These calculated values have been blurred a little, so none is exact

* α-Al2O3, substitutional Ge on the Al site as a nearest neighbour of a vacancy left by a missing Al atom: approximate HSE06 (remark: Ge_Al–v_Al can rearrange into a lower defect; v_Al can rearrange into a lower defect) binding energy of the neutral pair 5.64 eV
* wurtzite AlN, O_N bound to a nearest-neighbour N vacancy carrying total charge +2: approximate HSE06 (remark: The guest and the vacancy have formal charges of one sign, so they may repel, and be kept together only by the definition) activation energy for migration (within the (0 0 1) plane) 4.84 eV